# Approximate values from a learned model for materials that may not exist (not first-principles results)

Sr0.5Pb0.5TiO3/K0.5Na0.5SbO3 on CaTiO3(001) was studied in an ML model of a dielectric-dependent hybrid + SOC (remark: this method failed a lab check), where its valence band offset E_v(Sr0.5Pb0.5TiO3) − E_v(K0.5Na0.5SbO3) equals 2.14 eV. Within an ML model of a dielectric-dependent hybrid + SOC, the Pb0.5Ba0.5HfO3/Ba0.5Pb0.5Hf0.5Ti0.5O3 interface (substrate: KTaO3(001)) (remark: this method failed a lab check) is found to have a valence band offset E_v(Ba0.5Pb0.5HfO3) − E_v(Ba0.5Pb0.5Hf0.5Ti0.5O3) of -0.07 eV.